Surrogate-model predictions:

Ru in Co at 800 K; ML-r2SCAN; free energy change per solute atom on segregation from the bulk to grain boundaries: -0.2 eV